Surrogate-model predictions

crystal & functional & remark & result \\
\hline
hexagonal Ta$_3$AlC$_2$(0001) covered by cubic TbMg(100) & ML-predicted r2SCAN+rVV10 & - & separation work 3.3 J/m² \\
rhombohedral CaCN$_2$(01$\bar{1}$2) covered by cubic ScB$_{12}$(100) & ML-predicted r2SCAN+rVV10 & this method failed a lab check: work of separation & separation work 1.1 J/m² \\
monoclinic Ni$_3$Sn$_4$(001) covered by orthorhombic SrNbO$_3$(010) & ML-predicted r2SCAN+rVV10 & - & separation work 1.8 J/m² \\
rhombohedral TlBiS$_2$(10$\bar{1}$1) covered by trigonal Ta$_2$C(10$\bar{1}$0) & ML-predicted r2SCAN+rVV10 & this method failed a lab check: work of separation & separation work 2.8 J/m² \\
hexagonal La$_{10}$Si$_8$O$_3$(10$\bar{1}$0) covered by orthorhombic Cu$_3$Ge(100) & ML-predicted r2SCAN+rVV10 & - & separation work 2.2 J/m² \\
Nb(110) on C(001) (diamond structure) & ML-predicted r2SCAN+rVV10 & this method failed its lab check & ideal work of separation (W$_{sep}$) 4.3 J/m² \\
tetragonal YPO$_4$(110) covered by orthorhombic SrCaGe(100) & ML-predicted r2SCAN+rVV10 & - & separation work 0.6 J/m² \\
hexagonal Ru(10$\bar{1}$1) covered by rhombohedral Y$_2$C(10$\bar{1}$4) & ML-predicted r2SCAN+rVV10 & - & separation work 3.3 J/m² \\